Predictions of a model fitted to DFT for real and hypothetical materials:

| Crystal | Symmetry | Functional | Maximum plasma frequency [eV] |
|---|---|---|---|
| Co₂Cr₈C | Pmmm | ML-DFT-r2SCAN | 1.69 |
| Sn₂Pd₄NiMg | P4/mmm | ML-DFT-r2SCAN | 5.49 |
| Bi₇SnBeTa₃ | P4bm | ML-r²SCAN+rVV10 | 3.96 |
| Cu₂Pd₆Mn | R3m | ML-DFT-r2SCAN | 4.78 |